compound  symmetry  system  functional  VBM depth below vacuum [eV]
(011) orthorhombic Ca7Si2B2Pb14O28 surface  Pnma  from the bulk band edges  ML-HSE06  5.41